According to ML-r2SCAN+rVV10, KRa4Sb3O [P63] (at 300 K) has a constant-volume heat capacity of 1.05 MJ/(m³ K). At the ML-DFT-r2SCAN level, As4 Be1 Cd1 Ge2 [I4̄] (300 K) shows a constant-volume heat capacity of 1.67 MJ/(m³ K). At the ML-DFT-r2SCAN level, Be1 Bi3 Mg1 P2 Si1 [C2/m] (300 K) shows a constant-volume heat capacity of 1.43 MJ/(m³ K). According to ML-DFT-r2SCAN, copper aluminum tin phosphide (CuAl₂Sn₂P₅) [C2] (300 K) has a constant-volume heat capacity of 1.66 MJ/(m³ K).